# Predictions of a model fitted to DFT for possibly hypothetical materials

Calculations on crystalline RuAlN2 in contact with a-Al2O3, with 2 interfacial O atoms per nm² with ML-DFT (r2SCAN) (remark: a learned potential made the glass; this method failed a lab check) yield a Φm,eff of 4.42 eV.

With ML-DFT (r2SCAN), we obtain for the Hg_Cd + Cd_Hg antisite pair in ordered Cd0.8Hg0.2S (space group R3m, rhombohedral) (charge: 0) an energy required to interchange two atoms on nearby lattice sites of -0.09 eV.

With ML-DFT (r2SCAN), we obtain for In4CoBa (space group Pmma, orthorhombic) a B0 of 47.8 GPa.

Calculations on Rh2Sn2CuFeInSr (space group F-43m, cubic) with ML-DFT (r2SCAN) yield an ωp of 3.76 eV.

With ML-r²SCAN+D3, we obtain for non-crystalline As29Sb12Te59 (at.%) (remark: a learned potential made the glass) an estimated bandgap energy with band tails omitted of 0.96 eV.

Calculations on Pb8Nb3Ca (space group Cm, monoclinic) with ML-PBEsol+U (remark: without LO-TO splitting) yield a highest phonon wavenumber at q = 0 (without LO–TO splitting) of 208 1/cm.

With ML-r²SCAN with HSE06 band edges, we obtain for the Li_{i} defect in potassium metaphosphate (space group P2_1/c, monoclinic) (in the growth regime where the defect forms most readily) (remark: further charges may be stable) a formation energy (EF = Eg/2) of 0.35 eV.

With ML-DFT (r2SCAN), we obtain for CaTeSb2O6 (space group R-3, rhombohedral) a total (electronic + ionic) dielectric constant of 22.1.